Surrogate-model predictions for real and hypothetical materials (not first-principles results)

CaO$_{6}$Sr$_{2}$Te (C2/m, #12) | ML-r2SCAN | conduction-band effective mass 0.51 mₑ
Nb (Im-3m), dilute Hf solute | ML-r2SCAN | solution energy relative to the elemental solute 0.28 eV
BaCaSi (Pnma, #62) | ML-HSE06 | predicted energy gap 0.59 eV
InP(110)/MgWO$_{4}$(010) interface | ML-r²SCAN+rVV10 (remark: this method failed a lab check) | work of separation (WoS) 0.37 J m-2
silicon tantalum aluminum oxynitride glass (Ta/(Si+Ta+Al) = 0.25, Al/(Si+Ta+Al) = 0.12, N/(N+O) = 0.27) | ML-r2SCAN (remark: a learned potential made the glass) | predicted bandgap with tail states 2.59 eV
As$_{0.08}$Sb$_{0.15}$Se$_{0.77}$ glass | ML-r²SCAN+D3 (remark: a learned potential made the glass) | formation energy per atom (ΔE$_{f}$) -0.01 eV/atom
Sc6V26C27 (Pm-3m) | ML-r2SCAN | predicted energy gap 0.00 eV
largely disordered AuCa on amorphous Al2O3 with 7 O/nm² between them | ML-r2SCAN (remark: a learned potential made the glass; this method failed a lab check) | effective work function of the metal on the dielectric 3.91 eV
BiMn$_{2}$SbSr$_{8}$Te$_{3}$ (P4mm, #99) | ML-r²SCAN+rVV10 | bulk modulus 33.1 GPa
BHP (Cm, #8), Si$_\text{P}$ | an ML model of the study of a defect (r²SCAN+rVV10, against HSE06's band edges) (remark: further charges may be stable) | defect formation energy at mid-gap under the most favorable growth conditions 0.75 eV
Au$_{3}$YZn$_{2}$ (P6$_{3}$/mmc, #194) | ML-r2SCAN | plasma frequency 5.68 eV
Ge$_{31}$MgPdS$_{32}$Se (Pmmn, #59), (110) surface plane | ML-r2SCAN | VBM depth below vacuum 5.09 eV
F$_{7}$TaTi (Pnnm, #58), (011) surface plane, from the bulk band edges | ML-HSE06 | VBM depth below vacuum 5.53 eV
B$_{0.57}$Ga$_{0.35}$Ge$_{0.08}$O$_{1.54}$ glass | ML-r²SCAN+rVV10 (remark: a learned potential made the glass) | tensile modulus 55 GPa
GaScTe$_{3}$ (Cmc2$_{1}$, #36), evaluated at temperature T = 300 K | ML-r²SCAN+rVV10 | κ$_{lat}$ without phonon-isotope scattering 3.7 W m⁻¹ K⁻¹
ML HfSe$_{2}$ supported on Y(0001) | ML-r²SCAN+rVV10 with HSE06 band edges (remark: this method failed a lab check) | Schottky barrier Φ$_{n}$ 0.17 eV
Co$_{8}$Cr$_{2}$Ta$_{3}$V$_{12}$Zr$_{3}$ (I4/mmm, #139) | ML-r2SCAN | ΔE$_{f}$ -0.13 eV/atom
cadmium selenite (P2$_{1}$/c, #14), evaluated at temperature T = 300 K | ML-r2SCAN | κ$_{lat}$ without phonon-isotope scattering 2.09 W m⁻¹ K⁻¹
CaLa$_{2}$O$_{5}$Sr (P2$_{1}$/c, #14) | ML-r2SCAN | hole effective mass m$_{p}$* 2.46 mₑ
Pt(110)/BAsO$_{4}$(100) interface | ML-r²SCAN+rVV10 (remark: this method failed a lab check) | work of separation (WoS) 0.56 J m-2
Ba$_{x}$Sr$_{1-x}$TiO$_{3}$ (x = 0.5)/Ba$_{x}$Ca$_{1-x}$SnO$_{3}$ (x = 0.5) heterojunction (substrate: Ba$_{0.5}$Pb$_{0.5}$Hf$_{0.75}$Ge$_{0.25}$O$_{3}$(001)) | an ML model of a dielectric-dependent hybrid + SOC (remark: this method failed a lab check) | valence band offset E$_{v}$(first layer) − E$_{v}$(second layer) 1.05 eV
MoOs$_{4}$Re$_{3}$ (Pmm2, #25), (001) surface plane | ML-r²SCAN+rVV10 | surface energy γ 3.42 J m-2
Ga$_{0.17}$Ge$_{0.11}$Si$_{0.07}$Te$_{0.32}$Se$_{0.33}$ glass | an ML model of a learned potential | mass density (ρ) 4.66 g/cc
V$_{2}$AlC on ZnO(10$\bar{1}$0) | ML-r2SCAN | areal energy density of the interface -0.90 J m-2
CN$_{2}$Ni (Pmc2$_{1}$, #26), (001) surface plane | ML-r2SCAN | VBM depth below vacuum 5.24 eV
As$_{2}$CuNi$_{2}$ (P4/mbm, #127) | ML-r2SCAN | plasma frequency 4.57 eV
In$_{0.375}$Ga$_{0.625}$As$_{0.375}$Sb$_{0.625}$/GaSb heterojunction (substrate: InAs(001)) | ML-HSE06 + SOC (remark: this method failed a lab check) | valence band offset E$_{v}$(first layer) − E$_{v}$(second layer) -0.14 eV
Si$_{1-x}$Sn$_{x}$ (x = 0.125)/Si$_{0.3125}$Ge$_{0.625}$Sn$_{0.0625}$ heterojunction (substrate: Ge(001)) | ML-HSE06 + SOC (remark: this method failed a lab check) | conduction band offset E$_{c}$(second layer) − E$_{c}$(first layer) 0.45 eV
W6C5 (P63/mcm) | ML-PBEsol | room-temperature resistivity 51 μΩ·cm
Au$_{6}$Ga$_{3}$Li$_{4}$Pd$_{2}$Zn (Fm$\bar{3}$m, #225) | ML-r²SCAN, from the Fermi surface | ⟨ħω_p⟩ 6.89 eV
CLa$_{2}$Sn (P6$_{3}$/mmc, #194), (20$\bar{2}$1) surface plane | ML-r²SCAN+rVV10 | surface energy γ 0.82 J m-2
C₆Co₂FeU₃ (#156) | ML-r²SCAN, quasi-harmonic to first order | average linear CTE at 300 K (r2SCAN) 7.6 ppm/°C